ML estimates for materials that may not exist (not calculations):

ML-r2SCAN+U predicts that Mn3S5F in P2/m has a spin polarization P of the electric current of 96 %.
ML-DFT (r2SCAN) gives LaIrPtSi2 in P4/nmm a spin polarization P of the electric current of 7 %.
ML-DFT (r2SCAN) predicts that Hf3MoV8 in R3m has a spin polarization P of the electric current of 4 %.
ML-r2SCAN+rVV10 gives Sr6Mg5Ni4Bi2P9 in Fmmm a spin polarization P of the electric current of 4 %.
ML-DFT (r2SCAN) predicts that Zr11Zn2Ru5 in Pmmm has a spin polarization P of the electric current of 2 %.
ML-r2SCAN+rVV10 predicts that Np2LiBi in P4/mmm has a spin polarization P of the electric current of 25 %.
ML-DFT (r2SCAN) predicts that CaPd14Cu in P4/mmm has a spin polarization P of the electric current of 7 %.
ML-DFT (r2SCAN) gives Y4Ni2Ga5 in P2/m a spin polarization P of the electric current of 7 %.
ML-DFT (r2SCAN) predicts that Sc6CoAu5 in Cmmm has a spin polarization P of the electric current of 10 %.
ML-DFT (r2SCAN) predicts that Ta9NiIr2 in P4/mmm has a spin polarization P of the electric current of -7 %.
ML-DFT (r2SCAN) predicts that TiVCr in I4mm has a spin polarization P of the electric current of 3 %.
ML-DFT (r2SCAN) gives Ni6BRh2W2 in Pm-3m a spin polarization P of the electric current of 11 %.